compound; theory; result
Ag(111) on MgWO4(−111) (wolframite structure); ML-r²SCAN+rVV10 with HSE06 band edges; n-SBH 0.6 eV
trigonal MgBe₂N₂(0001) with a hexagonal MoS₂(0001) overlayer; ML-r²SCAN+rVV10 with HSE06 band edges; VBM of MoS₂ relative to MgBe₂N₂ -0.2 eV